Estimates, from a fitted model

For each compound: ML-estimated thermal conductivity κ [W m⁻¹ K⁻¹]; ML-estimated enthalpy of formation [eV/atom]; ML-estimated Debye θ [kelvins]; ML-estimated volume modulus [gigapascals]
Sr3Dy2Cl2O5 [I4/mmm] is 2.1 -3.42 330 79
FeLiSe2 [Fm-3m, no. 225] is 3.8 -0.77 220 35.7
KSn1.33Pt4Co0.67 [Fd-3m, no. 227] is 9 -0.42 190 133
Cs6SrZn3Br14 is 0.41 -1.86 120 12.9
RbSe is 0.8 -1.09 150 16.3
Sn0.9966Te0.97Se0.03 is 2.8 -0.31 200 38.1
AlCrGa2 is 10 -0.14 420 100
Cd0.5Hg0.5Te is 1.3 -0.32 140 39.4